Estimates from a network trained on simulations for materials that may not exist (not first-principles results).

When the (30-31) surface of hexagonal InAl5 in P6/mmm, No. 191 is calculated with ML-r2SCAN+rVV10, the electron work function is 4.13 eV. When the (111) surface of orthorhombic Ca3Sc2Ga2 in Pbcm, No. 57 is calculated with ML-r2SCAN, the electron work function is 2.78 eV. When the (11-1) surface of monoclinic AuSn in Cm, No. 8 is calculated with ML-r2SCAN, the electron work function is 4.37 eV. When the (52-70) surface of Li3PdCu3 in P63/m is calculated with ML-r2SCAN, the electron work function is 3.35 eV. When the (010) surface of orthorhombic V2ScB2 in Cmmm, No. 65 is calculated with ML-r2SCAN, the electron work function is 3.22 eV. We ran ML-PBEsol on the (109) surface of CaY2GeC in P4/mmm and found that its electron work function is 2.43 eV. We ran ML-r2SCAN on the (112) surface of tetragonal NiCuBe2 in P4/mmm, No. 123 and found that its electron work function is 4.85 eV. We ran ML-r2SCAN on the (10-14) surface of trigonal Hf4C3Br2 in P-3m1, No. 164 and found that its electron work function is 3.69 eV. When the (110) surface of PtZn3 in Pm-3m is calculated with ML-r2SCAN, the electron work function is 4.44 eV. We ran ML-r2SCAN on the (010) surface of orthorhombic Ca3PdIn in Cmcm, No. 63 and found that its electron work function is 2.80 eV. We ran ML-PBEsol on the (11-20) surface of trigonal SnSi5 in P3m1, No. 156 and found that its electron work function is 4.72 eV. We ran ML-r2SCAN on the (01-18) surface of rhombohedral Th3TiN4 in R-3m, No. 166 and found that its electron work function is 2.14 eV.